Estimated by a model fitted to DFT

When Pm-3m TbZn(111) on Pm-3m ScPt3(111) is calculated with ML-estimated r2SCAN+rVV10, the work of separation is 3.45 J/m2.

We ran ML-estimated r2SCAN+rVV10 on P6/mmm niobium diboride (0001) on a R-3 ZnPdF6(01-12) substrate (remark: this method failed a lab check: work of separation) and found that its work of separation is 5.69 J/m2.

We ran ML-estimated r2SCAN+rVV10 on F-43m LiZnN(100) on F-43m BAs(100) and found that its work of separation is 3.17 J/m2.

When P63/mmc copper(II) sulfide (0001) on a Fm-3m lanthanum monotelluride (100) substrate is calculated with ML-estimated r2SCAN+rVV10, the work of separation is 2.19 J/m2.

We ran ML-estimated r2SCAN+rVV10 on P4/mmm CuAu(001) on a R-3m KYS2(10-14) substrate (remark: this method failed a lab check: work of separation) and found that its work of separation is 1.25 J/m2.

We ran ML-estimated r2SCAN+rVV10 on Fm-3m titanium carbide (100) on a Fm-3m yttrium antimonide (100) substrate and found that its work of separation is 1.53 J/m2.

When molybdenum(110) on top of rhombohedral MoB2-type molybdenum diboride (01−12) is calculated with ML-estimated r2SCAN+rVV10 (remark: this method has passed no lab check, and failed one on pairs that react), the work of separation is 4.4 J/m2.

When P-3m1 Sc2C(01-11) on R-3m NaLuS2(10-14) is calculated with ML-estimated r2SCAN+rVV10 (remark: this method failed a lab check: work of separation), the work of separation is 0.89 J/m2.

When P4/mmm iron palladium (001) on a Fm-3m palladium(111) substrate is calculated with ML-estimated r2SCAN+rVV10, the work of separation is 4.51 J/m2.

We ran ML-estimated r2SCAN+rVV10 on Pm-3n V3Sb(110) on P63/mmc Ti(10-10) and found that its work of separation is 5.08 J/m2.

When P4/nmm praseodymium oxyiodide (001) on a Pbam lead zirconate (001) substrate is calculated with ML-estimated r2SCAN+rVV10, the work of separation is 0.37 J/m2.

We ran ML-estimated r2SCAN+rVV10 on titanium(0001) on top of N-terminated tantalum nitride (10−12) (tungsten carbide type) (remark: this method has passed no lab check, and failed one on pairs that react) and found that its work of separation is 4.83 J/m2.